Rough figures, taken from calculations and perturbed at random.

With the approximate PBE0 functional, the pair binding energy (C_N (q = -1) + V_N (q = -1) -> (C_N-V_N) (q = -2), positive if bound) for C on N's site next to a vacancy of N in wurtzite AlN (P63mc) works out to about 0.56 eV.
For interstitial H next to interstitial N in wurtzite AlN (P63mc), the charge-state transition level (2+/+) referenced to the VBM at the approximate PBE0 level of theory is about 0.61 eV.
The entry for crystalline NbAlN2 on amorphous ZrO2 with 4.5 O/nm² between them (remark: a learned potential made the glass) records the approximate DFT-r2SCAN unrelaxed interfacial separation energy per unit area as about 5.7 J/m^2.
The approximate DFT-r2SCAN data give the solute–vacancy pair binding energy (negative = repulsive) for vacancy-assisted diffusion of substitutional vanadium on Ru sites in hcp ruthenium as about -0.01 eV.
Our approximate r2SCAN+rVV10 estimate of the W_sep for NaO (0001) grown on InS (101) is about 1.49 J/m^2.
With the approximate DFT-r2SCAN functional, the pair binding energy (Ge_Si (q = 0) + Mg_Si (q = 0) -> (Ge_Si-Mg_Si) (q = 0), positive if bound) for a Mg dopant on a Si site neighboring a Ge dopant on a Si site (MgSi–GeSi) in α-quartz silica (P3221) (remark: the host may rearrange around Mg_Si(0)) works out to about 0.08 eV.
Checked the approximate DFT-HSE06 charge-state transition level (3+/2+) referenced to the VBM for Ta on Hf's site next to interstitial N in monoclinic HfO2 (P21/c) (remark: Ta_Hf–N_i can rearrange into a lower defect) and got about 1.95 eV.
For P-4m2 AlInP2(001) [zincblende (100)] on Fm-3m YN(100), the valence band step from the substrate to the film at the approximate r2SCAN+rVV10 with HSE06 band edges level of theory is 0.4 eV.
With approximate DFT-r2SCAN, the upper bound for the barrier height of long-range 3-D migration for As migration by the interstitial mechanism in GaN (P63mc, wurtzite, charge -1) (remark: In r2SCAN a form with the displaced host atom further from the guest, or the host further rearranged, lies up to 0.3 eV below the lowest compact form) is 2.45 eV.
For a vertical ZrNI/ZrNCl heterostructure of monolayers, the conduction band step from the bottom layer to the top layer expected from approximate r2SCAN+rVV10 with HSE06 band edges is about 0.24 eV.
The entry for a Zr dopant on a Sc site neighboring a F dopant on an O site (ZrSc–FO) in C-type scandium oxide records the approximate DFT-HSE06 pair binding energy (neutral pair from neutral constituents, positive if bound) as 0.3 eV.
This section concerns interfacial B occupying Al or Ga lattice sites in the AlAs/GaAs(001) heterostructure (impurity sheet density 1.56×10¹⁴ cm⁻²), whose shift of the VBO and CBO (AlAs − GaAs) in approximate DFT-r2SCAN is about 0.00 eV.
Entry for H in an interstitial position neighboring a Be vacancy (H_i–V_Be) in alpha-beryllium oxide: approximate DFT-HSE06 charge-state transition level (+/0) referenced to the VBM = about 0.53 eV.
Density functional theory with approximate r2SCAN with HSE06 band edges puts the Schottky barrier Φ_n for VRh on In2AsP(110) (remark: this method failed its lab check) at about 0.1 eV.
If you need the conduction band step from the substrate to the film for Pnma CaZrO3(010) on P-3m1 SrMg2Sb2(0001), approximate r2SCAN+rVV10 with HSE06 band edges gives about 0.40 eV.
The approximate DFT-r2SCAN number for the charge-state transition level (0/2-) referenced to the VBM of F in an interstitial position neighboring B at a substitutional site (F_i–B_Ge) in diamond-cubic germanium is 0.2 eV.
